Machine-learning estimates for real and hypothetical materials:

Calculations on an a-P0.6Ta0.4O2.5 gate dielectric on 4H-SiC with ML-r²SCAN with hybrid band edges (remark: a learned potential made the glass; this method failed a lab check) yield a conduction band offset (barrier for electrons) of 1.96 eV.
With ML-r²SCAN with hybrid band edges, we obtain for an a-P2Si2O9 gate dielectric on InAlAs2 (remark: a learned potential made the glass; this method failed a lab check) a conduction band offset (barrier for electrons) of 3.44 eV.
With ML-r²SCAN with hybrid band edges, we obtain for amorphous Al0.9Nb0.1O1.6 on monolayer WSe2 (remark: a learned potential made the glass; this method failed a lab check) a conduction band offset (barrier for electrons) of 1.01 eV.
Calculations on an a-LaNbO4 gate dielectric on GaN with ML-r²SCAN with hybrid band edges (remark: a learned potential made the glass; this method failed a lab check) yield a conduction band offset (barrier for electrons) of 1.39 eV.
With ML-r²SCAN with hybrid band edges, we obtain for amorphous Si0.8Sr0.2O1.31N0.33 on Ge7Sn (remark: a learned potential made the glass; this method failed a lab check) a conduction band offset (barrier for electrons) of 3.72 eV.
Calculations on an a-HfSnO4 gate dielectric on 4H-SiC with ML-r²SCAN with hybrid band edges (remark: a learned potential made the glass; this method failed a lab check) yield a conduction band offset (barrier for electrons) of -0.77 eV.
With ML-r²SCAN with hybrid band edges, we obtain for an a-Y0.7Zn0.3O1.35 gate dielectric on Si (remark: a learned potential made the glass; this method failed a lab check) a conduction band offset (barrier for electrons) of 1.07 eV.
Calculations on amorphous Hf0.8Si0.2O1.2 on Ge with ML-r²SCAN with hybrid band edges (remark: a learned potential made the glass; this method failed a lab check) yield a conduction band offset (barrier for electrons) of 2.69 eV.